Surrogate-model predictions

{"formula": "monoclinic HfO2", "case": "mobile interstitial N with charge +3", "xc": "ML-estimated r2SCAN", "activation energy for migration [eV]": 1.93}